These calculated values have been blurred a little, so none is exact

At the approximate HSE06 hybrid DFT level, a H–F defect pair (H$_{i}$–F$_{O}$) in rutile germania (P4$_{2}$/mnm) shows a binding energy (positive if they attract) (between neutral defects) of -0.39 eV.